Crystal, Space group, Case, Method, Remark, Result
interface of ZnTe0.6875Se0.3125 with Hg0.4375Mg0.5625S0.1875Se0.8125 on InP(001), -, -, ML-HSE06+SOC, this method failed a lab check, valence band offset Ev(first layer) − Ev(second layer) 0.88 eV
ZrTe6Cl6, Pbcm, "(110) surface, from the bulk band edges", ML-r2SCAN+rVV10, -, IP 6.11 eV